Estimated by a model fitted to DFT

AlInP2(112) (P-4m2) [zincblende (110)] with a ZrSi2(021) (Cmcm) overlayer by ML-r2SCAN+rVV10 (remark: this method failed a lab check: work of separation) → interface separation energy 1.36 J/m2
Pbcn W2C(010) on P3221 SiO2(10-10) by ML-r2SCAN+rVV10 (remark: this method failed a lab check: work of separation) → interface separation energy 3.74 J/m2